crystal, space group, case, method, result
CaCd2P2, C222_1, at 300 K, ML-r²SCAN+rVV10, isotopically pure lattice thermal conductivity 2.24 W/(m K)
Co2Cr3O12, Pbcn, at 300 K, ML-r²SCAN+U, isotopically pure lattice thermal conductivity 2.51 W/(m K)
CoO13Te6, P-1, at 300 K, ML-r²SCAN+U, isotopically pure lattice thermal conductivity 1.61 W/(m K)
KO3RbZr, C2/c, at 300 K, ML-DFT-r2SCAN, isotopically pure lattice thermal conductivity 2.36 W/(m K)
Sr3As2, Cmcm, temperature: 300, ML-DFT-r2SCAN, mean lattice thermal conductivity with one isotope of each element at 300 K by the Boltzmann equation in r2SCAN 1.23 W/(m K)
Mg2CaWO6, P21/c, at 300 K, ML-DFT-r2SCAN, isotopically pure lattice thermal conductivity 3.4 W/(m K)
LaBiSe3, Cmcm, -, ML-r²SCAN+rVV10, mean lattice thermal conductivity with one isotope of each element at 300 K by the Boltzmann equation in r2SCAN 1.19 W/(m K)
Ba2F7Mn, P-1, at 300 K, ML-r²SCAN+U, isotopically pure lattice thermal conductivity 1.08 W/(m K)
Au2S4SnSr, I222, at 300 K, ML-r²SCAN+rVV10, isotopically pure lattice thermal conductivity 1.01 W/(m K)
B6Cl6CsI2Ra, C2/c, at 300 K, ML-DFT-r2SCAN, isotopically pure lattice thermal conductivity 0.35 W/(m K)
CdLa2O6Pt, P2_1/c, at 300 K, ML-DFT-r2SCAN, isotopically pure lattice thermal conductivity 3.4 W/(m K)
GeSi8As7, P1, -, ML-DFT-r2SCAN, mean lattice thermal conductivity with one isotope of each element at 300 K by the Boltzmann equation in r2SCAN 23.1 W/(m K)